A fitted model's guesses (not calculations)

AgYF₆ in R-3 by ML-r2SCAN+U → ab-plane effective electron mass 19.7 m_e
AlCr(BO₃)₂ in R-3 by ML-r2SCAN+U → ab-plane effective electron mass 4.2 m_e
BaTl₂Te₂ in P-3m1 by ML-r2SCAN+rVV10 → ab-plane effective electron mass 0.35 m_e
Ca₂OS in P4/nmm by ML-r2SCAN → ab-plane effective electron mass 0.39 m_e
RbIn₃As₂Te₂ in I-4m2 by ML-r2SCAN+rVV10 → ab-plane effective electron mass 0.076 m_e
FrTlCa2F6 in R3 by ML-r2SCAN+rVV10 → ab-plane effective electron mass 0.92 m_e
KTmTe₂ in R-3m by ML-r2SCAN+rVV10 → ab-plane effective electron mass 0.40 m_e
Er2O2Te in P-3m1 by ML-r2SCAN → ab-plane effective electron mass 0.63 m_e
B₇Te₁₀ in R32 by ML-r2SCAN → ab-plane effective electron mass 1.89 m_e
Cd₂SiTe₄ in I-4 by ML-r2SCAN → ab-plane effective electron mass 0.259 m_e
MgSc₂GeO₆ in R3 by ML-r2SCAN+U → ab-plane effective electron mass 2.11 m_e
Rb₄YLa₃S₈ in R-3m by ML-r2SCAN+rVV10 → ab-plane effective electron mass 0.63 m_e
Cs₂NaCrH₆ in P-3m1 by ML-r2SCAN → ab-plane effective electron mass 1.33 m_e
K3Y3US8 in R-3m by ML-r2SCAN+rVV10 → ab-plane effective electron mass 3.2 m_e
TlHg6Se4F5 in I4/m by ML-r2SCAN+rVV10 → ab-plane effective electron mass 0.48 m_e
Cs₂AgYbF₆ in P4/mmm by ML-r2SCAN → ab-plane effective electron mass 25.4 m_e